Estimates, from a fitted model

# ML-estimated fundamental gap [eV]; ML-estimated static dielectric constant; ML-estimated Debye characteristic temperature [K]
Cs2GeAu4O9: 2.17 7.9 200
Li3SrTiN3: 2.59 15.7 530
CH6NGeI3: 1.59 6.0 160
Cd0.9Mg0.1Se: 1.97 9.4 180
Hg0.92Mn0.08Se: 0.89 22.4 140
AgBSe1.6S0.4: 2.71 9.4 220
K2SmAg3S4: 2.04 13.0 220
CaSb0.92P0.08: 0.61 16.2 250
Eu4Al3Fe5H30: 1.80 12.3 440
SmNb0.97Ta0.03O4: 4.80 19.0 420
Cs0.7Rb0.3GeI3: 1.61 16.0 120
GaCuGe2S2N3: 2.28 9.9 440
Na1.6Rb2.4MgGe2Se6: 2.40 9.1 180
Lu2Mg2CoMn3O12: 1.55 15.8 510
Li1.8K0.2ZnSnSe4: 1.86 8.9 220
Ni3Fe2Se6O18: 2.71 9.7 350
CuCr1.9As0.1O4: 1.68 12.3 520
Al0.77In0.23As0.44Sb0.56: 1.45 12.5 290
orthorhombic Cs2MgSi3Se8 (P2_12_12_1): 2.92 7.8 160
BaTl2O4: 1.88 18.7 250
K0.5Rb0.5CaAg3C6N6: 4.08 5.9 190
P0.2As0.8N0.98: 2.49 12.1 400
orthorhombic Pb4SBr6 (Imm2): 2.77 40.3 120
Ba3PN: 1.10 35.8 180